Within ML-r²SCAN+rVV10, BaSb2O2F8 (space group P-1) is found to have a second-order elastic constant C33 of 74 GPa.
Within ML-r2SCAN, La7Zn3 (space group Immm) is found to have a second-order elastic constant C33 of 57 GPa.
RbSrPS4 (space group I4/mmm) was studied in ML-r²SCAN+rVV10, where its second-order elastic constant C33 equals 50 GPa.
YScAu4Zn2 (space group R-3m) was studied in ML-r2SCAN, where its second-order elastic constant C33 equals 125 GPa.
BaSrGa2Ru2C (space group Cm) was studied in ML-r2SCAN, where its second-order elastic constant C33 equals 68 GPa.
Lu2Tc3In (space group P6_3/mmc) was studied in ML-r2SCAN, where its second-order elastic constant C33 equals 238 GPa.
Within ML-r²SCAN+rVV10, Ba3Li2S4 (space group C2/m) is found to have a second-order elastic constant C33 of 79 GPa.
CaHf4Sn4HgO (space group C2/m) was studied in ML-r2SCAN, where its second-order elastic constant C33 equals 131 GPa.
As2ScF8 (space group C2/m) was studied in ML-r2SCAN, where its second-order elastic constant C33 equals 52 GPa.
Within ML-r2SCAN, Sr3LaZn6Ga9Au3 (space group P6/mmm) is found to have a second-order elastic constant C33 of 122 GPa.
Sr2IrPt3Ga4 (space group P-4m2) was studied in ML-r2SCAN, where its second-order elastic constant C33 equals 156 GPa.
Ca4Mn3O3(IrO3)3(SeO3) (space group P6_3) was studied in ML-r²SCAN+U, where its second-order elastic constant C33 equals 174 GPa.
YWIrO6 (space group R-3c) was studied in ML-r2SCAN, where its second-order elastic constant C33 equals 202 GPa.
ZnCo3S2O6F4 (space group Pnma) was studied in ML-r²SCAN+U, where its second-order elastic constant C33 equals 121 GPa.
SrGa4Ag5 (space group P4/mmm) was studied in ML-r2SCAN, where its second-order elastic constant C33 equals 94 GPa.
KV3O8 (space group Pc) was studied in ML-r²SCAN+rVV10, where its second-order elastic constant C33 equals 41 GPa.
Within ML-r²SCAN+rVV10, CdRuZnP (space group P4/nmm) is found to have a second-order elastic constant C33 of 111 GPa.
Ca6In5Ga (space group Cmmm) was studied in ML-r2SCAN, where its second-order elastic constant C33 equals 50 GPa.
Within ML-r²SCAN+rVV10, Bi8Se3 (space group R-3m) is found to have a second-order elastic constant C33 of 36 GPa.
Within ML-r2SCAN, LiAg9Sb4 (space group Pnma) is found to have a second-order elastic constant C33 of 99 GPa.
MoCrAs4 (space group Cm) was studied in ML-r²SCAN+rVV10, where its second-order elastic constant C33 equals 230 GPa.
Rh2PdSn (space group I4/mmm) was studied in ML-r2SCAN, where its second-order elastic constant C33 equals 249 GPa.
Within ML-r2SCAN, Tl2As2S6 (space group Cc) is found to have a second-order elastic constant C33 of 26 GPa.
Sr2MgIrGa2 (space group Ibam) was studied in ML-r2SCAN, where its second-order elastic constant C33 equals 70 GPa.
Hf2TaC (space group P-3m1) was studied in ML-r2SCAN, where its second-order elastic constant C33 equals 302 GPa.
Within ML-r2SCAN, Sc3TaRh4 (space group R-3m) is found to have a second-order elastic constant C33 of 222 GPa.
Y2Mn5Co12 (space group Cmc2_1) was studied in ML-r2SCAN, where its second-order elastic constant C33 equals 230 GPa.
Within ML-r2SCAN, TaNb2Mo (space group P4/mmm) is found to have a second-order elastic constant C33 of 303 GPa.
Within ML-r2SCAN, La2GaSi3 (space group Imm2) is found to have a second-order elastic constant C33 of 147 GPa.
Within ML-r²SCAN+rVV10, Ge14H11O4Rb (space group C2/c) is found to have a second-order elastic constant C33 of 34 GPa.
Y6FeAgRu4 (space group Immm) was studied in ML-r2SCAN, where its second-order elastic constant C33 equals 160 GPa.
Within ML-r2SCAN, Re4InGeC2 (space group P-6m2) is found to have a second-order elastic constant C33 of 376 GPa.